compound  theory  conduction-band offset (Ca₂ZnN₂ minus Ba₃P₄) [eV]
I4/mmm Ca2ZnN2(001) on Fdd2 Ba3P4(100)  ML-r2SCAN+rVV10 with HSE06 band edges  0.6